{"compound": "MnBiRbTe3", "space_group": "P2_1/m, #11", "method": "ML-r2SCAN+rVV10 shifted to the HSE06 gap", "optical anisotropy Δn in the long-wavelength limit": 0.37}
{"compound": "TcCaO4Cl", "space_group": "C2/m, #12", "method": "ML-r2SCAN shifted to the HSE06 gap", "optical anisotropy Δn in the long-wavelength limit": 0.033}
{"compound": "Gd6H4CdN2O4Se3", "space_group": "P2_12_12_1, #19", "method": "ML-r2SCAN+rVV10 shifted to the HSE06 gap", "optical anisotropy Δn in the long-wavelength limit": 0.047}
{"compound": "IrSeF", "space_group": "P3m1", "method": "ML-r2SCAN shifted to the HSE06 gap+SOC", "optical anisotropy Δn in the long-wavelength limit": 0.68}
{"compound": "Sr4N2BrF", "space_group": "R-3m", "method": "ML-r2SCAN shifted to the HSE06 gap", "optical anisotropy Δn in the long-wavelength limit": 0.0268}
{"compound": "MnNaGe2O6", "space_group": "C2/c, #15", "method": "ML-r2SCAN+U shifted to the HSE06 gap", "optical anisotropy Δn in the long-wavelength limit": 0.101}
{"compound": "AgSe6Cl2", "space_group": "C2, #5", "method": "ML-r2SCAN+rVV10 shifted to the HSE06 gap", "optical anisotropy Δn in the long-wavelength limit": 0.88}
{"compound": "PbMnIn2Cl6", "space_group": "R3", "method": "ML-r2SCAN+U+rVV10 shifted to the HSE06 gap", "optical anisotropy Δn in the long-wavelength limit": 0.032}